Neural-network predictions for real and hypothetical materials (not simulated directly).

compound	symmetry	theory	remark	result
AlCrP2Se8	#16	ML-r2SCAN and r2SCAN+rVV10	-	linear birefringence 0.424
lanthanum fluoroselenide	#129	ML-DFT (r2SCAN)	-	polaron-renormalised hole mass 1.33 m₀
Tl12Pa4Mg8Te21O3	#2	ML-r2SCAN+rVV10	-	electron effective mass mn* (density of states) 8.6 m₀
Te6H17C2N9O5	#146	ML-r2SCAN+rVV10	-	shear sound velocity 1.66 km/s
GaTa5Hf2C5	#8	ML-DFT (r2SCAN)	-	net spin moment 0.000 Bohr magnetons per atom
amorphous iridium-zirconium-titanium alloy (53 at.% Ir, 37 at.% Zr and 10 at.% Ti)	-	ML-DFT (r2SCAN)	a learned potential made the glass	⟨CN⟩ 12.0
AgPbAuF6	P-31c	ML-r2SCAN+U	-	predicted direct-gap volume deformation potential aV 2.13 eV
Nb2Co2SrO8	#8	ML-r2SCAN+U shifted to the HSE06 gap	-	optical birefringence (λ → ∞) 0.036
ScSiO3	#162	ML-r2SCAN+rVV10	-	vibrational contribution to the free energy at 600 K 4 meV/atom
P4/nmm CaHCl(001)/P4/mmm Ca3BN3(110) interface	-	ML-r2SCAN+rVV10	-	interface dipole 0.24 eV
Au4Pd3Hf2	#12	ML-DFT (r2SCAN)	-	reflectivity (650 nm) 48.7 %
GaCrU2	#123	ML-DFT (r2SCAN)	-	ε2 at 3 eV excluding the intraband (Drude) term 22.2
InBeF5	#15	ML-DFT (r2SCAN)	-	volumetric mass density 3.97 g/cm^3
MgCuF5	#14	ML-r2SCAN shifted to the HSE06 gap	-	Abbe number Vd 15.2
Sn3Ag2CuLa3	#189	ML-DFT (r2SCAN)	-	imaginary dielectric function ε2(633 nm) 21.4
Mn3IrSe6	R-3	ML-DFT (r2SCAN)	-	minimum plasma energy ħω_p 1.58 eV